Machine-learning estimates for possibly hypothetical materials

## β-BaO₂H₂(101̄) grown on rhombohedral Sr₂NI(0001), coincidence cell 2
ML-r2SCAN+rVV10 with HSE06 band edges results
valence offset (film less substrate): -0.4 eV

## Mn₀.₆₄Ta₀.₁₅Co₀.₁₁Mo₀.₁ glass
ML-DFT (r2SCAN) results
remark: a learned potential made the glass
density: 9.1 g/cm³

## rhombohedral Ag₃Au₃Nb₂Se₈ (R3m)
ML-r2SCAN+rVV10 results
formation energy: -0.4 eV/atom

## rhombohedral Sc₅Bi₆ (R3̄m)
ML-DFT (r2SCAN) results
estimated band gap: 0.0 eV

## Zr₃Tc–amorphous ZrO₂ interface
ML-DFT (r2SCAN) results
remark: a learned potential made the glass; this method failed a lab check
effective work function: 3.7 eV

## monoclinic Ba₃SiSe₂NF₃ (C2/m)
ML-r2SCAN+rVV10 results
bulk modulus: 50 GPa

## cubic Ba₃SbN (Pm3̄m), T = 300 K
ML-r2SCAN+rVV10 results
isotopically pure lattice thermal conductivity: 1.5 W/(m K)

## triclinic CsAg₂GaS₃ (P1̄)
ML-DFT (r2SCAN) results
electronic permittivity by r2SCAN: 5.1

## Se₀.₄₈Ge₀.₄₁Te₀.₁₁ glass
ML-DFT (r2SCAN) results
remark: a learned potential made the glass
static dielectric constant: 15

## orthorhombic CaTi₅O₁₁ (Cmc2₁)
ML-hybrid DFT (HSE06) results
estimated band gap: 4.2 eV

## Pa3TePdBr11 (P-1), (110) surface
ML-r2SCAN+rVV10 results
ionization energy: 5.8 eV

## interface of KTa₀.₇₅Nb₀.₂₅O₃ with LaAl₀.₇₅Y₀.₂₅O₃, (001) orientation, at the in-plane lattice constant of LaAlO₃
an ML model of a dielectric-dependent hybrid+SOC results
remark: this method failed a lab check
hole barrier from the first layer into the second: -0.2 eV

## monoclinic KBe₂B₃O₇ (112̄) (C2/c), from the bulk band edges
ML-DFT (r2SCAN) results
ionization energy: 7.1 eV

## monoclinic La₂Rh₂C₃N (Cc)
ML-DFT (r2SCAN) results
plasma frequency: 2.4 eV

## orthorhombic ordered Mg₀.₂₅Zn₀.₇₅Te₀.₂₅S₀.₇₅ (Cmc2₁)
ML-r2SCAN+rVV10 results
hole mass: 0.9 m_e

## amorphous Sc56As44 oxide
an ML model of a learned potential results
density: 3.9 g/cm³

## Si₀.₉₃Nb₀.₀₇Ox glass
ML-r2SCAN with HSE06's shift results
remark: a learned potential made the glass; this method failed a lab check
estimated Tauc gap: 5.5 eV

## cubic Ho₂Ni₇P₄Pd (F4̄3m)
ML-DFT (r2SCAN) results
formation energy: -0.8 eV/atom

## interface of β-Al₀.₂₅In₀.₂₅Ga₁.₅O₃ with β-(Al₀.₇₅In₀.₂₅)₂O₃, (001) orientation, at the in-plane lattice constant of β-Ga₂O₃
an ML model of a dielectric-dependent hybrid+SOC results
remark: this method failed a lab check
hole barrier from the first layer into the second: 0.3 eV

## interface of SrHf₀.₅Ge₀.₅O₃ with NaNbO₃, (001) orientation, at the in-plane lattice constant of K₀.₅Na₀.₅TaO₃
an ML model of a dielectric-dependent hybrid+SOC results
remark: this method failed a lab check
hole barrier from the first layer into the second: -0.4 eV

## film of rock-salt NaI(100) on orthorhombic Ag₂SeO₄(011)
ML-r2SCAN+rVV10 results
remark: this method failed a lab check
work of separation: 0.6 J/m²

## triclinic C₁₂H₁₈MnO₁₄S₂ (P1̄)
ML-DFT (r2SCAN) results
shear modulus: 11 GPa

## Y₂In/Ga₂AsSb(001) interface
ML-DFT (r2SCAN) results
interface energy: -1.7 J/m²

## RbSrBiO3 (P213)
ML-DFT (r2SCAN) results
electronic permittivity by r2SCAN: 3.2